Estimates, from a fitted model

For each compound: ML-estimated lattice constant c [nm]; ML-estimated thermal conductivity κ [W/(m K)]; ML-estimated polycrystalline bulk modulus [GPa]
TlCr2S2 (I4/mmm) = 1.289, 4.02, 54